Estimated by a model fitted to DFT

With ML-HSE06, we obtain for a substitutional silicon impurity at the gallium site neighboring a substitutional beryllium impurity at the indium site (SiGa–BeIn) in CuAu-type InGaAs2 (alloy in an ordered configuration) a binding energy (positive if they attract) (Be_In(-1) + Si_Ga(+1) → Be_In–Si_Ga(0)) of 0.24 eV.